# Predictions of a model fitted to DFT for possibly hypothetical materials (not simulated directly)

ML-r2SCAN gives Ba2DyAg5S6 (C2/m) a Fröhlich coupling constant α for holes of 1.9.
ML-r2SCAN gives triclinic SrMgPaMo2O10 (P1, No. 1) a Fröhlich coupling constant α for holes of 6.
ML-r2SCAN gives rhombohedral SrBeBiSbSe5 (R-3, No. 148) a Fröhlich coupling constant α for holes of 2.1.
ML-r²SCAN+rVV10 and r²SCAN gives Cd4OSe3 (P-43m) a Fröhlich coupling constant α for holes of 1.1.
ML-r²SCAN+rVV10 and r²SCAN gives monoclinic Sr3Ga2P4 (C2/c, No. 15) a Fröhlich coupling constant α for holes of 0.8.
ML-r2SCAN predicts that Ag2Al2Se3S (C2) has a Fröhlich coupling constant α for holes of 1.0.
ML-r2SCAN predicts that monoclinic CrO3 (Pc, No. 7) has a Fröhlich coupling constant α for holes of 4.
ML-r2SCAN gives monoclinic PtSi7O16 (C2, No. 5) a Fröhlich coupling constant α for holes of 6.
ML-r2SCAN gives rhombohedral Ba2RaB6O12 (R-3, No. 148) a Fröhlich coupling constant α for holes of 9.
ML-r2SCAN gives tetragonal Mg12Zn2CdTe15 (P-42m, No. 111) a Fröhlich coupling constant α for holes of 1.2.
ML-r²SCAN+rVV10 and r²SCAN predicts that triclinic CdC2S2N2H6Cl2 (P-1, No. 2) has a Fröhlich coupling constant α for holes of 6.
ML-r2SCAN gives monoclinic AgGeSeSb (Cc, No. 9) a Fröhlich coupling constant α for holes of 0.14.
ML-r2SCAN predicts that Ba3MgZn2C6O18 (R-3) has a Fröhlich coupling constant α for holes of 10.
ML-r2SCAN gives triclinic Rb2TeO3 (P-1, No. 2) a Fröhlich coupling constant α for holes of 11.
ML-r2SCAN gives hexagonal Sr4Mg3H14 (P-62m, No. 189) a Fröhlich coupling constant α for holes of 2.6.
ML-r²SCAN+rVV10 and r²SCAN gives rhombohedral Sr3SeF3 (R-3, No. 148) a Fröhlich coupling constant α for holes of 6.